C14H8AgN5 in C2/c, monoclinic | ML-r²SCAN+rVV10 (remark: without LO-TO splitting) | highest zone-center phonon 3209 cm⁻¹
ZnNbF6 in P-1 | ML-r²SCAN and r²SCAN+rVV10 | static dielectric constant 6.9
As$_4$S$_4$ in P2$_1$/c, no. 14, Mo-on-As substitution (MoAs) | an ML model of the study of a defect (r²SCAN+rVV10, against HSE06's band edges) (remark: further charges may be stable) | defect's formation energy in mid-gap, under the growth that favours it 3.73 eV
a-SiO$_2$/a-HfO$_2$ heterostructure with a ternary oxide interlayer of 75 cation% Tb and 25 cation% Tc | ML-r2SCAN (remark: a learned potential made the glass; this method failed a lab check; the HfO2 is largely crystalline) | threshold shift -0.350 V
AgScSe$_2$ in Fd$\bar{3}$m, no. 227, at 300 kelvin | ML-r2SCAN | isotopically pure lattice thermal conductivity 1.04 W/(m K)
Na$_7$ScB$_7$F$_{31}$ in Pnma, no. 62 | ML-r2SCAN | electronic permittivity by r2SCAN 1.86
Pt$_3$Pb in contact with GaSb(110) | ML-r2SCAN | interface energy -0.70 J/m²
Pt(111) on a Li$_3$PO$_4$(110) substrate | ML-r²SCAN+rVV10 with HSE06 band edges | electron barrier 5.42 eV
a-Si$_{0.86}$Zr$_{0.14}$O$_{0.67}$N$_{0.89}$ | ML-r²SCAN with HSE06's shift (remark: a learned potential made the glass; this method failed a lab check) | estimated Tauc gap 3.72 eV
CsRb$_2$Sb$_2$Cl$_9$ in P$\bar{3}$m1, no. 164 | ML-r²SCAN+rVV10 | hole mass 0.87 m_e
LaRuGa$_6$ in P4/mmm, no. 123 | ML-r2SCAN | formation energy -0.49 eV per atom
TiPdGe in contact with InAlP$_2$(110) | ML-r2SCAN | interface energy 0.71 J/m²